Estimated by a model fitted to DFT

crystal	space group	case	theory	result
wurtzite GaN	P63mc	Hf on Ga's site next to interstitial Ga	ML-estimated HSE06	charge-conserving binding energy for Hf_Ga(+1) + Ga_i(+1) → Hf_Ga–Ga_i(+2) -0.09 eV
α-quartz SiO2	-	Ba on Si's site next to interstitial Cr	ML-HSE06	binding energy for Ba_Si(-2) + Cr_i(0) → Ba_Si–Cr_i(-2) 0.93 eV
α-Al2O3	-	Mn atom occupying an Al site next to substitutional Zr on the Al sublattice	surrogate HSE06	fixed-charge binding energy for Mn_Al(0) + Zr_Al(+1) → Mn_Al–Zr_Al(+1) 0.32 eV
diamond	-	single O interstitial in the first coordination shell of the K interstitial	surrogate HSE06	binding energy (Fermi level at the valence band's top) 0.98 eV
zinc-blende GaAs	F-43m	carbon atom at an interstitial site paired with an extra, interstitial chlorine atom	ML-estimated HSE06	binding energy of the complex formed via C_i(0) + Cl_i(-1) → C_i–Cl_i(-1) 0.98 eV
InGaZnO4	P2/m	P_Ga-V_In pair, an ordered alloy	surrogate HSE06	association energy for P_Ga(+2) + v_In(-2) → P_Ga–v_In(0) 1.65 eV
4H-SiC	-	complex of a Ti atom occupying a Si site and an extra, interstitial Cu atom	ML-estimated HSE06	complex binding energy for total charge +1 0.6 eV
zinc-blende InP	-	Se on P's site next to Zr on In's site	estimated HSE06	binding energy (positive if they attract) (Se_P(+1) + Zr_In(+1) + 2 e⁻ → Se_P–Zr_In(0)) -0.38 eV